Machine-learning estimates, not calculations

| crystal | functional | remark | W_sep [J/m2] |
|---|---|---|---|
| Al3Sc(111) on O-ended PdCoO2(0001) (delafossite structure) | ML-predicted r2SCAN+rVV10 | this method has passed no lab check, and failed one on pairs that react | 4.47 |
| film of MgCu2-type HfMo2(111) on cubic YB12(111) | ML-predicted r2SCAN+rVV10 | - | 8.05 |
| Ta2C(0001) with an Al(001) overlayer | ML-predicted r2SCAN+rVV10 | this method has passed no lab check, and failed one on pairs that react | 4.41 |
| film of cubic Ir(100) on orthorhombic Y3Ge4(001) | ML-predicted r2SCAN+rVV10 | - | 4.3 |
| P213 PtAl(111) on P63/mmc Al5C3N(0001) | ML-predicted r2SCAN+rVV10 | this method failed a lab check: work of separation | 1.84 |
| film of pyrochlore Bi2Ir2O7(111) on hexagonal ZnS(0001)A | ML-predicted r2SCAN+rVV10 | this method failed a lab check: work of separation | 1.41 |
| film of 3R-CuCrO2(1-102) on cubic CdTe(100) | ML-predicted r2SCAN+rVV10 | - | 0.51 |
| film of cubic ScPtSb(110) on tetragonal AlInP2(112) [zincblende (110)] | ML-predicted r2SCAN+rVV10 | - | 1.35 |
| Pm-3m Pd3Sn(110) on Fm-3m Pt(110) | ML-predicted r2SCAN+rVV10 | - | 4.38 |
| I4/mmm SrGa4(101) on R-3c Zr3O(10-11) | ML-predicted r2SCAN+rVV10 | - | 2.95 |
| film of cubic YZn(111) on antifluorite Na2O(111) | ML-predicted r2SCAN+rVV10 | this method failed a lab check: work of separation | 1.18 |
| Im-3m Nb(100) on P-3m1 CaZn2As2(10-11) | ML-predicted r2SCAN+rVV10 | this method failed a lab check: work of separation | 2.21 |